Estimates for ideal, clean interfaces

With ML-r²SCAN+rVV10, we obtain for the C40 NbGe2(0001)/hexagonal Sm(0001) interface an ideal work of separation of 2.96 J m⁻². Calculations on the Pb(111)–Ti-ended PbTiO3(100) interface with ML-r²SCAN+rVV10 (remark: this method failed a lab check: a work of adhesion's change between two substrates) yield an ideal work of separation of 0.5 J m⁻². With ML-r²SCAN+rVV10, we obtain for the orthorhombic CuTe(001)/hexagonal MoSe2(0001) interface (remark: this method failed a lab check: work of separation) an ideal work of separation of 0.29 J m⁻². With ML-r²SCAN+rVV10, we obtain for the cubic V3Si(110)/cubic LaSn3(100) interface an ideal work of separation of 3.13 J m⁻². Calculations on the cubic LaPb3(110)/α-Pt2Si(100) interface with ML-r²SCAN+rVV10 yield an ideal work of separation of 2.19 J m⁻². With ML-r²SCAN+rVV10, we obtain for the fcc Ni(100)/cubic SiC2N4(100) interface (remark: this method failed a lab check: work of separation) an ideal work of separation of 1.75 J m⁻². Calculations on the hexagonal Y5Ge3(10-10)/monoclinic HgCdO2(100) interface with ML-r²SCAN+rVV10 (remark: this method failed a lab check: work of separation) yield an ideal work of separation of 4.01 J m⁻². With ML-r²SCAN+rVV10, we obtain for Fm-3m Al(110) on P63/mmc MnBi(10-10) an ideal work of separation of 1.13 J m⁻². Calculations on I4/mcm Ta2B(101) on Pnma CaSnO3(100) with ML-r²SCAN+rVV10 (remark: this method failed a lab check: work of separation) yield an ideal work of separation of 3.91 J m⁻². With ML-r²SCAN+rVV10, we obtain for the tetragonal BaS3(001)/tetragonal Y2Ge2O7(001) interface an ideal work of separation of 0.71 J m⁻². With ML-r²SCAN+rVV10, we obtain for the hexagonal PbI2(0001)/perovskite PrScO3(001) interface an ideal work of separation of 0.43 J m⁻². With ML-r²SCAN+rVV10, we obtain for the B2 PrMg(100)/perovskite CaSnO3(001) interface (remark: this method failed a lab check: work of separation) an ideal work of separation of 3.43 J m⁻². With ML-r²SCAN+rVV10, we obtain for the orthorhombic YGe3(021)/cubic AgBr(110) interface (remark: this method failed a lab check: work of separation) an ideal work of separation of 1.17 J m⁻². Calculations on the AuCu3-type TmIn3(100)/α-V3S(100) interface with ML-r²SCAN+rVV10 yield an ideal work of separation of 2.87 J m⁻². With ML-r²SCAN+rVV10, we obtain for the cubic YN(100)/rhombohedral CdCN2(01-12) interface an ideal work of separation of 1.05 J m⁻². With ML-r²SCAN+rVV10, we obtain for the Zn(0001)–Nb2C(0001) interface (remark: this method has passed no lab check, and failed one on pairs that react) an ideal work of separation of 3.39 J m⁻².